Machine-learning estimates, not calculations

{"compound": "B2 HoRh(100) on a hexagonal WC(112̄0) substrate", "method": "estimated r2SCAN+rVV10", "work of interfacial separation [J m⁻²]": 4.4}
{"compound": "bcc Li(100) on an orthorhombic Y₄C₅(100) substrate", "method": "estimated r2SCAN+rVV10", "work of interfacial separation [J m⁻²]": 1.6}
{"compound": "cubic ScSb(100) on a monoclinic Y₂Si₂O₇(010) substrate", "method": "estimated r2SCAN+rVV10", "remark": "this method failed a lab check: work of separation", "work of interfacial separation [J m⁻²]": 1.2}
{"compound": "cubic V₃Sb(100) on a cubic LaCd(100) substrate", "method": "estimated r2SCAN+rVV10", "work of interfacial separation [J m⁻²]": 2.5}
{"compound": "cubic LuMg(111) on a tetragonal ZrO₂(100) substrate", "method": "estimated r2SCAN+rVV10", "remark": "this method failed a lab check: work of separation", "work of interfacial separation [J m⁻²]": 2}
{"compound": "monoclinic NbSb₂(201̄) on a c-BN(110) substrate", "method": "estimated r2SCAN+rVV10", "remark": "this method failed a lab check: work of separation", "work of interfacial separation [J m⁻²]": 0.4}
{"compound": "orthorhombic CaCl₂(010) on a monoclinic As₂Se₃(010) substrate", "method": "estimated r2SCAN+rVV10", "work of interfacial separation [J m⁻²]": 0.3}
{"compound": "R-3m MoB2(10-14) on I41/amd Sn(100)", "method": "estimated r2SCAN+rVV10", "work of interfacial separation [J m⁻²]": 1.9}
{"compound": "cubic RuAl(111) on an orthorhombic IrSi(011) substrate", "method": "estimated r2SCAN+rVV10", "work of interfacial separation [J m⁻²]": 4.6}
{"compound": "tetragonal BaTiO₃(110) on a tetragonal Ba₂ZnN₂(001) substrate", "method": "estimated r2SCAN+rVV10", "work of interfacial separation [J m⁻²]": 0.9}
{"compound": "tetragonal NbTe₄(100) on a bcc W(100) substrate", "method": "estimated r2SCAN+rVV10", "work of interfacial separation [J m⁻²]": 2.7}
{"compound": "Cmmm Nb5B6(010) on I4/mmm Na4OI2(001)", "method": "estimated r2SCAN+rVV10", "remark": "this method failed a lab check: work of separation", "work of interfacial separation [J m⁻²]": 0.7}
{"compound": "rock-salt NdTe(100) on a cubic BAs(110) substrate", "method": "estimated r2SCAN+rVV10", "remark": "this method failed a lab check: work of separation", "work of interfacial separation [J m⁻²]": 1.1}
{"compound": "cubic TaN(100) on a trigonal Ti₂O(0001) substrate", "method": "estimated r2SCAN+rVV10", "work of interfacial separation [J m⁻²]": 4.3}
{"compound": "tetragonal Hf₅Te₄(110) on a cubic LaZn(100) substrate", "method": "estimated r2SCAN+rVV10", "work of interfacial separation [J m⁻²]": 1.5}
{"compound": "P4/nmm SnO(001) on Fd-3m Si(110)", "method": "estimated r2SCAN+rVV10", "work of interfacial separation [J m⁻²]": 0.9}